Surrogate-model predictions for materials that may not exist:

Formula, Symmetry, Theory, Bulk modulus B_0 [GPa]
TlNb₂Se₄, "P3m1, no. 156", ML-r²SCAN+rVV10, 46